A fitted model's guesses for materials that may not exist.

Fe<sub>3</sub>Si<sub>4</sub>Ni<sub>12</sub>W<sub>3</sub> in P222 was studied in ML-DFT-r2SCAN, where its shear modulus equals 95 GPa.
Within ML-DFT-r2SCAN, ThSc<sub>2</sub>Fe<sub>4</sub>Co<sub>2</sub>C<sub>3</sub> in Cmc2<sub>1</sub> is found to have a shear modulus of 73 GPa.